Task: estimate the ML-r2SCAN result for Ba3ScRu2O9 (space group P-3m1).
Answer: elastic modulus c33 295 GPa

Task: estimate the ML-r2SCAN result for Mg6IrAl2 (space group P-62m).
Answer: elastic modulus c33 88 GPa

Q: What does ML-r2SCAN give for Ta2RhPt (space group P4mm)?
A: The elastic modulus c33 is 387 GPa.

Task: estimate the ML-r²SCAN+rVV10 result for C2H10MgBr4N2 (space group P1).
Answer: elastic modulus c33 27 GPa

Q: What does ML-r²SCAN+rVV10 give for Ba3Tb4Nb6Bi9 (space group Pmna)?
A: The elastic modulus c33 is 103 GPa.

Task: estimate the ML-r2SCAN result for Ba3SbO4 (space group I4/mmm).
Answer: elastic modulus c33 135 GPa

Task: estimate the ML-r2SCAN result for In4RhCu2Ag (space group R-3m).
Answer: elastic modulus c33 143 GPa

Q: What does ML-r2SCAN give for YbCu4In8 (space group I4/mmm)?
A: The elastic modulus c33 is 110 GPa.

Q: What does ML-r2SCAN give for YZrTa3O11 (space group C2)?
A: The elastic modulus c33 is 340 GPa.

Q: What does ML-r2SCAN give for Y3TiAu2 (space group Immm)?
A: The elastic modulus c33 is 114 GPa.

Q: What does ML-r2SCAN give for Ba2La3Rh2 (space group C2/m)?
A: The elastic modulus c33 is 39 GPa.

Task: estimate the ML-r²SCAN+U result for Sr18Zr5Mn5Zn4O42 (space group P-1).
Answer: elastic modulus c33 244 GPa

Task: estimate the ML-r2SCAN result for Ca3La6Mg4InNi (space group Fddd).
Answer: elastic modulus c33 52 GPa

Task: estimate the ML-r2SCAN result for LaNiGa3 (space group I4mm).
Answer: elastic modulus c33 137 GPa

Q: What does ML-r2SCAN give for Sr2MnO2Br (space group R-3m)?
A: The elastic modulus c33 is 78 GPa.

Q: What does ML-r²SCAN+rVV10 give for Ra2SmInTe5 (space group Cmc21)?
A: The elastic modulus c33 is 48 GPa.

Q: What does ML-r2SCAN give for La9Pr5Sc6S30 (space group P-1)?
A: The elastic modulus c33 is 117 GPa.

Q: What does ML-r2SCAN give for La3In2B2N3 (space group I4/mmm)?
A: The elastic modulus c33 is 195 GPa.

Task: estimate the ML-r²SCAN+rVV10 result for Na2Hg2CuCl8 (space group C2/m).
Answer: elastic modulus c33 31 GPa

Q: What does ML-r2SCAN give for Ba4Cu3Ga5 (space group P-6m2)?
A: The elastic modulus c33 is 66 GPa.

Task: estimate the ML-r²SCAN+U result for Ca2MnWO6 (space group P21/c).
Answer: elastic modulus c33 239 GPa

Q: What does ML-r2SCAN give for V6MgP4 (space group P-6m2)?
A: The elastic modulus c33 is 242 GPa.

Q: What does ML-r2SCAN give for Pd4NiP (space group P4/mcc)?
A: The elastic modulus c33 is 254 GPa.

Task: estimate the ML-r2SCAN result for CuSr4 (space group I4/m).
Answer: elastic modulus c33 27 GPa

Q: What does ML-r2SCAN give for Ca8La2In3Pd9 (space group Cmcm)?
A: The elastic modulus c33 is 81 GPa.

Q: What does ML-r2SCAN give for MnPd2Pt9 (space group P4/mmm)?
A: The elastic modulus c33 is 311 GPa.

Task: estimate the ML-r2SCAN result for Hf2Cr2Zn3 (space group C2/m).
Answer: elastic modulus c33 179 GPa

Q: What does ML-r2SCAN give for Sr2Ag4Zn3Pd (space group P-4m2)?
A: The elastic modulus c33 is 79 GPa.

Task: estimate the ML-r2SCAN result for PtPd2Sn2 (space group Ibam).
Answer: elastic modulus c33 206 GPa

Task: estimate the ML-r2SCAN result for LaCu2Ga4Si (space group P3m1).
Answer: elastic modulus c33 149 GPa

Task: estimate the ML-r2SCAN result for ThMn2Si2 (space group I4/mmm).
Answer: elastic modulus c33 192 GPa

Task: estimate the ML-r2SCAN result for Ti4B5Rh (space group P4/mmm).
Answer: elastic modulus c33 434 GPa